Estimates for ideal, clean interfaces

crystal & theory & remark & W_sep [J m⁻²] \\
\hline
V (110)/tetragonal ZrO₂ (001) junction & ML-r²SCAN+rVV10 & this method failed a lab check: work of separation & 2.99 \\
Sm₂O₂Se (011̄1)/In₄Se₃ (100) junction & ML-r²SCAN+rVV10 & - & 0.68 \\